Estimates from a network trained on simulations for real and hypothetical materials (not first-principles results):

ML-r2SCAN+rVV10 predicts that titanium diselenide/h-BN monolayer has an unrelaxed work of adhesion of 0.26 J/m2.
ML-r2SCAN+rVV10 predicts that monolayer PbI2 on HfN(100) has an unrelaxed work of adhesion of 1.74 J/m2.
ML-r2SCAN+rVV10 gives monolayer α-In2Se3 (tetrahedral In down) on W(100) an unrelaxed work of adhesion of 5.56 J/m2.
ML-r2SCAN+rVV10 predicts that AuIn₂(111)/bismuth oxybromide monolayer has an unrelaxed work of adhesion of 0.28 J/m2.
ML-r2SCAN+rVV10 gives iridium(111)/zirconium disulfide monolayer an unrelaxed work of adhesion of 1.67 J/m2.
ML-r2SCAN+rVV10 predicts that gold(110)/germanium monosulfide monolayer has an unrelaxed work of adhesion of 1.08 J/m2.
ML-r2SCAN+rVV10 gives monolayer GeS on Al(110) an unrelaxed work of adhesion of 1.12 J/m2.
ML-r2SCAN+rVV10 gives titanium(0001)/hafnium disulfide monolayer an unrelaxed work of adhesion of 3.16 J/m2.
ML-r2SCAN+rVV10 predicts that osmium(0001)/tin diselenide monolayer has an unrelaxed work of adhesion of 5.05 J/m2.
ML-r2SCAN+rVV10 gives monolayer SnSe on NiSi2(111) an unrelaxed work of adhesion of 0.98 J/m2.
ML-r2SCAN+rVV10 predicts that rhenium(10-10)/molybdenum disulfide monolayer has an unrelaxed work of adhesion of 1.85 J/m2.
ML-r2SCAN+rVV10 predicts that monolayer MoSSe (S side down) on PdBi2 has an unrelaxed work of adhesion of 0.40 J/m2.
ML-r2SCAN+rVV10 predicts that monolayer α-In2Se3 (octahedral In down) on TiS2 has an unrelaxed work of adhesion of 0.25 J/m2.
ML-r2SCAN+rVV10 gives Td-WTe₂/bismuth oxybromide monolayer an unrelaxed work of adhesion of 0.21 J/m2.
ML-r2SCAN+rVV10 gives copper(111)/titanium trisulfide monolayer an unrelaxed work of adhesion of 1.35 J/m2.
ML-r2SCAN+rVV10 predicts that lead(110)/MoSSe monolayer (S side down) has an unrelaxed work of adhesion of 0.48 J/m2.